## 1L-PtS2 in contact with osmium(0001)
ML-r2SCAN+rVV10 with HSE06 band edges results
remark: this method failed a lab check
ΦBn: 1.26 eV

## I-42d magnesium silicon arsenide (101) with a Pm-3m HfIr3(100) overlayer
ML-r2SCAN+rVV10 with HSE06 band edges results
remark: this method failed a lab check
ΦBn: 0.90 eV

## a-SiO2/a-HfO2 (oxide layer: 50% Ge + 50% Y)
ML-r²SCAN results
remark: a learned potential made the glass; this method failed a lab check; the HfO2 is largely crystalline
threshold-voltage change (ΔVTH): -0.190 V

## C13H13NOS (space group P-1)
ML-HSE results
estimated energy gap: 3.65 eV